Neither calculated nor measured, every value below is a machine-learned model's estimate of what the named method would find. Some random noise has been added.

The table lists the surrogate r2SCAN+rVV10 work of separation after relaxation for Ga(010) on TaB(111) (CrB structure) with Cr at a coverage of 1.25 ML between them (remark: this method has passed no lab check, and failed one on pairs that react) as 4.3 J/m2.
Note that the surrogate HSE06 pair binding energy (energy of the isolated neutral defects minus that of the neutral pair) for a single Y atom replacing Ge directly beside the Sr_Ge substitutional defect in SiGe, ordered as zinc blende (the real alloy is random) is 1.4 eV.
We consider the nearest-neighbour configuration of the Ta interstitial and the Na-on-B substitution in cubic BN (remark: all defects neutral), for which the surrogate HSE06 pair binding energy is about 7.02 eV.
Next is an interface holding 9.4e14 atoms/cm² of O between Ni(001) and PdCoO2(01-12) (delafossite structure) (remark: this method has passed no lab check, and failed one on pairs that react), where surrogate r2SCAN+rVV10 puts the work of separation (relaxed, with the impurity staying on whichever surface gives the lower energy) at 2.0 J/m2.
The surrogate r2SCAN+rVV10 prediction for the relaxed separation work (lower of the values for leaving the impurity on the film or on the substrate) of an interface holding 12.4 F atoms per square nanometre between Pt(111) and fluorite-type CaF2(111) (remark: this method failed a lab check: a work of adhesion's change between two substrates) is 0.6 J/m2.
In the case of the interface between Rh(001) and Ga2O3(11-20) (corundum structure) containing B at 13.0 atoms per nm² (remark: not checked against measurements), the relaxed separation energy per unit area from surrogate r2SCAN is about 1.83 J/m2.
For the binding energy (cost of moving the two defects far apart, all species neutral) for a defect pair in zinc-blende GaSb with Ni at a site normally held by Ga next to the Fe interstitial, the surrogate HSE06 value is 1.2 eV.
With exchange and correlation described by surrogate r2SCAN, the segregation energy (final minus initial energy as the dopant leaves the semiconductor interior for the best interface site) for an interface between PtGe2 and Si(001) containing a single P atom replacing Si (remark: an idealized interface) is -1.1 eV.
For reference, the surrogate HSE06 pair stabilization energy (energy saved by combining two neutral defects into a neutral complex) for one Pd atom in an interstitial position paired with a single Si atom replacing O at nearest-neighbour distance in β-Ga2O3 is 4.0 eV.
The value we adopt for the surrogate r2SCAN segregation energy (minimum dopant energy over interface sites minus its energy within the semiconductor) of Pt3Ga on Si(001) with the C_Si substitutional defect at the interface (remark: an idealized interface) is -0.77 eV.
The trapping energy (energy released when the neutral cluster binds one more neutral interstitial) for the C interstitial attached to a single PV defect in silicon, according to surrogate HSE06, is 5.0 eV.
Next is a pair of adjacent defects in BAs comprising O on the As sublattice and the Zn_i defect, where surrogate HSE06 puts the pairing energy (isolated neutral defects minus neutral pair, positive if bound) at 3.4 eV.
This section concerns the Al_i defect with interstitial Li as its nearest neighbour in Ge, whose neutral-pair binding energy in surrogate HSE06 is 0.6 eV.
As for Mo at an interstitial site at the boundary between Si(001) and a film of Ca5Ge3 (remark: an idealized interface), the minimum segregation energy (interface minus semiconductor interior, at the most favourable site) with surrogate r2SCAN comes out at -1.2 eV.
Within the surrogate r2SCAN approximation, the solute segregation energy (energy with the dopant at its preferred interface site less that with it in the semiconductor) for the S_i defect in the interfacial region of Nb3Ga/Si(111) (remark: an idealized interface) takes the value -2.32 eV.
We report the surrogate r2SCAN+rVV10 relaxed separation energy per unit area for Al(111)/Li2O(111) (antifluorite structure) with F impurities at 9.5e14 cm⁻² between film and substrate (remark: this method failed a lab check: a work of adhesion's change between two substrates) as about 0.6 J/m2.
